Neural-network predictions for known or invented materials (not calculations)

ML-r²SCAN+rVV10 with HSE06 band edges gives 1L-TiS3 on a Pt(111) electrode (remark: this method failed a lab check) an electron barrier of 0.2 eV.
ML-r²SCAN+rVV10 with HSE06 band edges gives 1L-PbI2 on an Au(111) electrode (remark: this method failed a lab check) an electron barrier of 0.3 eV.